Neural-network predictions for real and hypothetical materials:

Formula, Symmetry, Case, Method, Remark, Result
Se, "R-3m, rhombohedral", dilute-limit La incorporation, ML-r2SCAN+rVV10, -, heat of solution from its element -3.65 eV
amorphous (In2O3)0.347(Ga2O3)0.266(SnO2)0.387, -, -, ML-r2SCAN+rVV10, a learned potential made the glass, density 6.36 g/cm³
Rh4Pt5Zn, "P4/mmm, tetragonal", -, ML-r2SCAN, -, plasma frequency 6.00 eV
Mn5Si3-type Y5Si3(10-10) contact on orthorhombic Ca3SiO(100), -, -, ML-r2SCAN+rVV10 with HSE06 band edges, this method failed a lab check, electron barrier 0.57 eV
Zr12In2Cu4N3, P4mm, "neutral Cu vacancy, Cu-rich", ML-r2SCAN, -, defect formation energy 1.26 eV
Ga0.375In0.625As–Al0.625In0.375As heterointerface on InAs(001), -, -, ML-HSE06 + spin-orbit coupling, this method failed a lab check, electron barrier from the first layer into the second 0.75 eV
β-In0.25Ga1.75O3/β-AlIn0.25Ga0.75O3 on β-Al0.75Ga1.25O3(001), -, -, an ML model of a dielectric-dependent hybrid + spin-orbit coupling, this method failed a lab check, electron barrier from the first layer into the second 0.73 eV
hexagonal AuSn(10-10) contact on monoclinic ZrO2(110), -, -, ML-r2SCAN+rVV10 with HSE06 band edges, this method failed a lab check, electron barrier 1.58 eV
SrAl2SbAsS7, Cccm, at 300 K, ML-r2SCAN, -, isotopically pure lattice thermal conductivity 1.09 W/(m K)
GaAl3P4, P3m1, (0001) surface, an ML model of the study of adsorption in HSE06+D4 (starting from r2SCAN's structures), -, adsorption energy of H by HSE06+D4 0.38 eV
LuBiBr6, "C2, monoclinic", -, ML-r2SCAN+rVV10, -, hole mass 2.11 m_e
amorphous Zr67Ti15Hf15P3 oxide, -, -, ML-r2SCAN with HSE06's shift, a learned potential made the glass; this method failed a lab check, predicted Tauc gap 4.47 eV
Ca4(O2)F6, "P63/mmc, hexagonal", -, ML-r2SCAN and HSE06, -, static permittivity 8.0
K2Na7AlSb2P9, "Ibam, orthorhombic", -, ML-r2SCAN+rVV10, -, hole mass 2.40 m_e
Mg21NiSe22, "P-1, triclinic", -, ML-HSE06, -, predicted band gap 2.19 eV
amorphous Ge14As39Te18S29, -, -, ML-r2SCAN, a learned potential made the glass, static dielectric constant 12.8